Estimates, from a fitted model

Specification: ML-estimated indentation hardness of Mg3Sb1.2P0.8S8 (P-4n2, #118), 4.19 GPa